Machine-learned estimates follow: all values approximate what the named method would give, and none is a calculation or measurement. Some random noise has been added.

For a defect pair of Na at an interstitial site and a substitutional Ni impurity at the Ge site in zinc-blende SiGe (F-43m, ordered alloy), ML-estimated HSE06 hybrid DFT gives the pair binding energy (neutral pair from neutral constituents, energy cost of separating the pair) as 1.4 eV.
The predicted Eb for neutral defects (isolated defects minus complex) for the Crᵢ-Br_{Ge} complex in zinc blende SiGe (F-43m, an ordered alloy), using ML-estimated HSE06 hybrid DFT, is 1.9 eV.
For a system consisting of a defect pair of a hafnium interstitial defect and a substitutional nickel impurity in Si, the ML-estimated HSE06 hybrid DFT binding energy (neutral pair from neutral constituents, positive = bound) is 2.7 eV.
[ML-estimated HSE06 hybrid DFT] The pair binding energy (positive means attraction) for neutral defects for the P_{Si}–Cr_{Ge} center in zinc-blende Si₀.₅Ge₀.₅ (F-43m, alloy in an ordered configuration) is 1.95 eV.
The entry for the $\mathrm{Ti_{Ge}}$–$\mathrm{In_{Ge}}$ center in diamond-cubic Ge (Fd$\bar{3}$m) records the ML-estimated HSE06 hybrid DFT E$_b$ for neutral pair from neutral constituents (positive = bound) as -0.3 eV.
Based on ML-estimated HSE06 hybrid DFT, the binding energy (positive if they attract) (between neutral defects) for a Pd atom occupying a Si lattice site next to a Re atom occupying a Ge lattice site in zinc-blende Si0.5Ge0.5 (an ordered alloy) is estimated at 0.8 eV.
Evaluating the association energy for neutral defects (> 0 is attractive) for the Ni-H pair (Ni_Si–H_i) in zinc-blende SiGe (atomically ordered alloy) with ML-estimated HSE06 hybrid DFT gives 1.9 eV.
Note on an interstitial Cr atom added to the vacancy-centred SbV cluster in diamond-cubic germanium: incremental binding energy (separate cluster and interstitial minus the combined complex, all neutral) with ML-estimated HSE06 hybrid DFT is 3.1 eV.
Note on Li on Ge's site next to interstitial Al in diamond-cubic Ge (Fd-3m): binding energy (positive if they attract) (between neutral defects) with ML-estimated HSE06 hybrid DFT is 4.0 eV.
Q: What is the ML-estimated HSE06 hybrid DFT sequential binding energy (energy with which the preformed neutral cluster holds one further neutral interstitial) for the dopant-decorated vacancy Al2V in diamond-cubic Ge (Fd-3m) with the Fe interstitial attached? A: 2.47 eV.
At the ML-estimated HSE06 hybrid DFT level, the E_bind (neutral defects, isolated defects minus complex) for a complex of an In dopant on a Si site and a W dopant on a Si site (In_Si–W_Si) in zinc-blende Si₀.₅Ge₀.₅ (an ordered alloy) is about 0.61 eV.
Method: ML-estimated HSE06 hybrid DFT; property: E_b (neutral pair from neutral constituents, positive = bound); structure: a B-for-Si substitution paired with O at an interstitial site in zinc-blende SiGe (alloy with ordered site occupancy); value: 0.7 eV.
The ML-estimated HSE06 hybrid DFT prediction for the binding energy (positive if they attract) (between neutral defects) of a defect pair of substitutional La and S in an interstitial position in α-germanium is about 1.75 eV.
In the ML-estimated HSE06 hybrid DFT description of an interstitial vanadium atom added to a vacant site bordered by four C in substitutional positions in Ge (remark: all defects neutral), the interstitial-to-cluster binding energy is 4.52 eV.
With exchange and correlation described by ML-estimated HSE06 hybrid DFT, the interstitial trapping energy (energy before capture minus energy after, neutral charge states throughout) for the complex formed when one Mn atom in an interstitial position joins a vacancy with one Te on neighbouring lattice sites in Si is 2.8 eV.
